Neural-network predictions for known or invented materials (not first-principles results):

With ML-r2SCAN+rVV10, we obtain for barium germanate (001) with a sodium bifluoride (01-12) overlayer (remark: this method failed a lab check) an ideal work of separation (W<sub>sep</sub>) of 0.58 J m-2.